According to ML-r²SCAN, quasi-harmonic to first order, VCrAlGe in F-43m, No. 216 has a mean linear thermal expansion coefficient at room temperature from r2SCAN of 15.4 ppm/°C. According to ML-r²SCAN, quasi-harmonic to first order, Mg4CdS5 in R-3m has a mean linear thermal expansion coefficient at room temperature from r2SCAN of 16.4 ppm/°C. At the ML-r²SCAN, quasi-harmonic to first order level, CdSi2Br6 in Pa-3, No. 205 shows a mean linear thermal expansion coefficient at room temperature from r2SCAN of 28.6 ppm/°C. At the ML-r²SCAN, quasi-harmonic to first order level, Sc6VGe2BiSb in Amm2, No. 38 shows a mean linear thermal expansion coefficient at room temperature from r2SCAN of 11.9 ppm/°C. At the ML-r²SCAN, quasi-harmonic to first order level, Zn3BeGe2O8 in R3, No. 146 shows a mean linear thermal expansion coefficient at room temperature from r2SCAN of 2.4 ppm/°C. According to ML-r²SCAN, quasi-harmonic to first order, Al6In3Ag3Pd2F36 in I-4, No. 82 has a mean linear thermal expansion coefficient at room temperature from r2SCAN of 16.7 ppm/°C. According to ML-r²SCAN, BiF3 in R-3c, No. 167 has an average linear thermal expansion coefficient at room temperature of 18.7 ppm/°C. According to ML-r²SCAN, Nb6NiBSb2Ir3 in R3m, No. 160 has an average linear thermal expansion coefficient at room temperature of 6.7 ppm/°C. At the ML-r²SCAN, quasi-harmonic to first order level, MgZn3Se4 in I-42m shows a mean linear thermal expansion coefficient at room temperature from r2SCAN of 7.3 ppm/°C. At the ML-r²SCAN+rVV10 level, AlSb shows an average linear thermal expansion coefficient at room temperature of 4.4 ppm/°C. At the ML-r²SCAN level, RaMg3O4 in Cmmm shows an average linear thermal expansion coefficient at room temperature of 14.0 ppm/°C. At the ML-r²SCAN+rVV10 level, ordered MoSe0.5S1.5 in P3m1, No. 156 shows an average linear thermal expansion coefficient at room temperature of 7.3 ppm/°C. According to ML-r²SCAN, quasi-harmonic to first order, LiHgPO4 in Cmcm, No. 63 has a mean linear thermal expansion coefficient at room temperature from r2SCAN of 15.1 ppm/°C. According to ML-r²SCAN+rVV10, quasi-harmonic to first order, La6Mg23Cu8SbAs in P-3m1, No. 164 has a mean linear thermal expansion coefficient at room temperature from r2SCAN of 15.5 ppm/°C. According to ML-r²SCAN, quasi-harmonic to first order, LaSeF in P4/nmm, No. 129 has a mean linear thermal expansion coefficient at room temperature from r2SCAN of 13.3 ppm/°C. According to ML-r²SCAN, quasi-harmonic to first order, Hf7TaH2N6 in P21 has a mean linear thermal expansion coefficient at room temperature from r2SCAN of 6.3 ppm/°C.